Output of a DFT surrogate for possibly hypothetical materials (not simulated directly).

Ag₂CuF₄ (space group P2₁/c, no. 14), temp. 300 K
functional: ML-DFT-r2SCAN
frequency at 50% cumulative lattice thermal conductivity: 40.7 cm^-1

IrPdSb4 (space group P21/c)
functional: ML-DFT-r2SCAN
cohesive energy per atom with spin-orbit coupling (SOC): 3.73 eV atom⁻¹

Mg₂Sn₃Nb₂O₁₃ (space group P1̄, no. 2)
functional: ML-DD-r²SCANH with spin-orbit coupling
DD-r²SCANH direct–fundamental gap difference E_g,dir − E_g: 0.034 eV

ScTi₃Co₄ (space group P4/mmm, no. 123)
functional: ML-DFT-r2SCAN
elastic stiffness C12: 86 GPa

Ca₇PbNb₈F₄₈ (space group R3m, no. 160), (112̄0)-oriented surface
functional: ML-DFT-r2SCAN
predicted E_g(surface): 0.28 eV

GaAs0.3125Sb0.6875/In0.625Ga0.375As on InP(001)
functional: ML-HSE06 + spin-orbit coupling
predicted E_g(GaAs₀.₃₁₂₅Sb₀.₆₈₇₅): 0.64 eV

Ba2MoO5 (space group Pna21), at 300 K
functional: ML-DFT-r2SCAN
median τ_ph (heat carriers): 6.4 ps

Ag₂W₂O₇ (space group P1̄, no. 2), temp. 300 K
functional: ML-DFT-r2SCAN
median velocity of the phonons responsible for heat conduction: 1.64 km/s